Estimated by a model fitted to DFT

Compound & Theory & Remark & Work of interfacial separation [J/m²] \\
\hline
cubic NdB$_6$(111)/fcc Ag(110) & surrogate r²SCAN+rVV10 & - & 1.4 \\
Pm-3m KZnF3(110) on P4/nmm LaCuOSe(102) & surrogate r²SCAN+rVV10 & - & 1 \\
emplectite BiCuS$_2$(001)/PbFCl-type LaSF(001) & surrogate r²SCAN+rVV10 & - & 0.5 \\
hexagonal TaSi$_2$(0001)/tetragonal Ca$_4$As$_2$O(101) & surrogate r²SCAN+rVV10 & this method failed a lab check: work of separation & 1.6 \\
TaN(10-11) (P-6m2)/orthorhombic Cu$_2$GeTe$_3$(010) & surrogate r²SCAN+rVV10 & - & 2.4 \\
hexagonal YGa$_2$(10-11)/orthorhombic Ru$_5$Si$_3$(010) & surrogate r²SCAN+rVV10 & - & 3.3 \\
I4/mmm Mn3Ga(001) on Cmc21 Gd3GaO6(110) & surrogate r²SCAN+rVV10 & this method failed a lab check: work of separation & 1.5 \\
cubic CoSi$_2$(111)/hexagonal K$_3$P(10-10) & surrogate r²SCAN+rVV10 & this method failed a lab check: work of separation & 0.8 \\
hexagonal NbSe$_2$(0001)/hexagonal Y$_5$Ge$_3$(10-10) & surrogate r²SCAN+rVV10 & - & 2.4 \\
trigonal Ti$_3$O(0001)/MoSi2-type TaNi$_2$(001) & surrogate r²SCAN+rVV10 & - & 4.9 \\
P-42m AgIn5Se8(001) on P4/nmm BiOCl(001) & surrogate r²SCAN+rVV10 & - & 0.2 \\
β′-TaRu(101)/monoclinic Bi$_2$O$_3$(10-1) & surrogate r²SCAN+rVV10 & this method failed a lab check: work of separation & 1.9 \\